Estimates, from a fitted model

# ML-estimated volume per atom [Å³]
RbTbHoIn3S8 | 25.3
COICl2 | 25.6
C5H9O3VCl | 10.04
SbH3TeNOF9 | 13.03
LaAgPb | 27.1
Cs2BeO2 | 21.5
Dy2Co3Ge5 | 16.24
Ba2P2Se5 | 29.0